Predictions of a model fitted to DFT for materials that may not exist (not simulated directly):

[ML-r²SCAN with HSE06 band edges] lanthanum oxide (space group Ia-3, #206), germanium incorporated on the lanthanum sublattice (remark: further charges may be stable): transition level above valence band (+1/0) = 3.15 eV
[ML-r²SCAN+rVV10] glassy 41.6Al2O3–18.4La2O3–33.6HfO2–6.4SiO2 (mol%) (remark: a learned potential made the glass): density = 5.46 g/cm³
[ML-r2SCAN] Be3Sb on amorphous Al2O3 with 4.5 O/nm² between them (remark: a learned potential made the glass): unrelaxed work of separation = 2.84 J/m²
[an ML model of a dielectric-dependent hybrid with spin–orbit coupling] β-Ga2O3/β-Ga0.75Al1.25O3 on a (001) β-In2Se3 substrate (remark: this method failed a lab check): electron barrier from the first layer into the second = 1.10 eV
[ML-r²SCAN+rVV10 with HSE06 band edges] C12H8N4O (space group Fdd2), Cl on O's site (remark: further charges may be stable): transition level above valence band (+1/0) = 1.22 eV
[ML-r²SCAN with HSE06 band edges] Fe1 N4 Sc3 (space group Pmn21, #31), carbon incorporated on the nitrogen sublattice (remark: further charges may be stable): transition level above valence band (0/-1) = 1.00 eV
[ML-r²SCAN+rVV10] glassy Si0.88Ca0.12O0.901N0.653 (remark: a learned potential made the glass): Young's modulus = 129 GPa
[ML-RPBE] In1 Pt5 (131) surface (space group Cmmm, #65): adsorption energy of CH3 by RPBE = 0.91 eV